Predictions of a model fitted to DFT for possibly hypothetical materials.

- NaTa3O8 (P21/c): ML-DFT-HSE06 estimated smallest direct gap 5.11 eV
- P₄H₄W₂N₂O₆ (#61): ML-DFT-HSE06 estimated smallest direct gap 2.21 eV
- Bi₂CuMnO₆ (#71): ML-r²SCAN+U estimated smallest direct gap 0.92 eV
- C₂TeSe (#186): ML-DFT-HSE06 estimated smallest direct gap 2.17 eV
- Pb₂CeCrO₆ (#146): ML-r²SCAN+U estimated smallest direct gap 1.26 eV
- SrMg₇SnGe₁₄Se₃₇ (#81): ML-DFT-HSE06 estimated smallest direct gap 1.44 eV
- NiFeNb₄O₁₂ (#5): ML-r²SCAN+U estimated smallest direct gap 1.78 eV
- Ag₄Hg₃Ge₂Se₉ (#1): ML-DFT-HSE06 estimated smallest direct gap 0.94 eV